Surrogate-model predictions for possibly hypothetical materials (not simulated directly):

1. TiSnTe6 (C2/m): ML-r²SCAN r2SCAN gap without the coupling 0.24 eV
2. C8H5FePO2Se (P21/m): ML-r²SCAN r2SCAN gap without the coupling 2.80 eV
3. BaVGeSe3 (Pbam, #55): ML-r²SCAN r2SCAN gap without the coupling 0.84 eV
4. GaSn2TaO6 (R3, #146): ML-r²SCAN r2SCAN gap without the coupling 2.53 eV
5. rubidium hexafluoroarsenate (R-3, #148): ML-r²SCAN r2SCAN gap without the coupling 6.72 eV
6. Cs2Cr2O7 (P-1, #2): ML-r²SCAN r2SCAN gap without the coupling 3.07 eV
7. SrAu2GeSe4 (I222, #23): ML-r²SCAN r2SCAN gap without the coupling 0.66 eV
8. Na3TeRh3SeF14 (P-1, #2): ML-r²SCAN r2SCAN gap without the coupling 1.56 eV
9. ScFeBi11Sb3Se23 (P2/c, #13): ML-r²SCAN r2SCAN gap without the coupling 0.37 eV
10. barium hexafluoroplatinate(IV) (R-3m, #166): ML-r²SCAN r2SCAN gap without the coupling 3.05 eV
11. Rb2Na2OI2 (I4/mmm): ML-r²SCAN r2SCAN gap without the coupling 2.68 eV
12. Li2ScPO6 (Pbam): ML-r²SCAN r2SCAN gap without the coupling 4.19 eV
13. ordered LiGe0.5Sn0.5S2 (Pmn21, #31): ML-r²SCAN r2SCAN gap without the coupling 2.22 eV
14. NaBa2MoO6 (C2/m): ML-r²SCAN r2SCAN gap without the coupling 0.49 eV
15. Ba3La4Y2Te3O24 (P21): ML-r²SCAN r2SCAN gap without the coupling 3.46 eV
16. Na2Ag2ThS4 (C2/m): ML-r²SCAN r2SCAN gap without the coupling 1.93 eV
17. Ta3Pt5Sb5 (C2, #5): ML-r²SCAN r2SCAN gap without the coupling 0.96 eV
18. YVTeS3 (P-1): ML-r²SCAN r2SCAN gap without the coupling 0.70 eV
19. Cs3SeO4F (P-43m, #215): ML-r²SCAN r2SCAN gap without the coupling 4.89 eV
20. InGa3GeSe7 (R-3, #148): ML-r²SCAN r2SCAN gap without the coupling 1.41 eV
21. Li2PdIn2O6 (C2/m, #12): ML-r²SCAN r2SCAN gap without the coupling 2.22 eV
22. Cs2AgH3 (Cmce): ML-r²SCAN r2SCAN gap without the coupling 2.84 eV
23. Cs2Y4Tl3AtO12 (P-1, #2): ML-r²SCAN r2SCAN gap without the coupling 1.33 eV
24. silicon arsenide (C2/m, #12): ML-r²SCAN r2SCAN gap without the coupling 1.15 eV
25. Na2In2Se3S (C2): ML-r²SCAN r2SCAN gap without the coupling 2.10 eV
26. Si28H20Br8N3ClO4 (P-1, #2): ML-r²SCAN r2SCAN gap without the coupling 2.08 eV
27. CoSeTaO6 (P-1, #2): ML-r²SCAN r2SCAN gap without the coupling 2.48 eV
28. Hf2FePdBi2 (I-42d): ML-r²SCAN r2SCAN gap without the coupling 0.64 eV
29. Sr2AgBiO6 (C2/m, #12): ML-r²SCAN r2SCAN gap without the coupling 1.20 eV
30. YAuSe2 (P-421m, #113): ML-r²SCAN r2SCAN gap without the coupling 0.80 eV
31. Rb2PtAs2Se6 (P-3, #147): ML-r²SCAN r2SCAN gap without the coupling 0.85 eV
32. Cs3Mg2F7 (I4/mmm, #139): ML-r²SCAN r2SCAN gap without the coupling 7.33 eV